Machine-learning estimates, not calculations

formula & theory & work of separation [J/m²] \\
\hline
orthorhombic LaScO3(111) grown on rhombohedral RbLuSe2(10-14) & ML-predicted r2SCAN+rVV10 & 0.8 \\